These calculated values have been blurred a little, so none is exact

Compound	Symmetry	Case	Theory	Rate-limiting migration barrier (in all three dimensions) [eV]
MgO	Fm-3m	N_O + V_O complex in charge state -1, rock-salt	approximate HSE06	5.46